These calculated values have been blurred a little, so none is exact

Formula; Symmetry; Case; Theory; Remark; Result
zinc-blende GaAs; F-43m; H_i defect paired with one Si atom in place of a host As atom at nearest-neighbour distance; approximate HSE06; -; binding energy (positive if they attract) (between neutral defects) 1.92 eV
beta-Ga2O3; C2/m; nearest-neighbour pair of Zn at a site normally held by Ga and the Ca-on-Ga substitution; approximate HSE06; -; binding energy of the neutral pair 0.34 eV
sapphire (Al2O3); -; Ge on Al's site next to a vacancy of O; approximate HSE06; Ge_Al–v_O can rearrange into a lower defect; binding energy (positive if they attract) (between neutral defects) 2.33 eV
diamond (C); -; single O atom replacing C as a nearest neighbour of N substituting for C; approximate HSE06; -; binding energy, neutral complex from neutral partners 4.55 eV
wurtzite GaN; P63mc; B_Ga-C_N pair; approximate HSE06; -; fixed-charge binding energy (q = -1) 0.38 eV
monoclinic HfO2; -; single Cu interstitial as a nearest neighbour of Sr on the Hf sublattice; approximate HSE06; the host may rearrange around Sr_Hf–Cu_i(-3); reaction energy gain for Sr_Hf(-2) + Cu_i(-1) → Sr_Hf–Cu_i(-3) 0.09 eV
wurtzite AlN; -; complex of Zn substituting for Al and Y substituting for Al at nearest-neighbour separation; approximate HSE06; -; binding energy (positive if they attract) (Y_Al(0) + Zn_Al(0) → Y_Al–Zn_Al(0)) 0.58 eV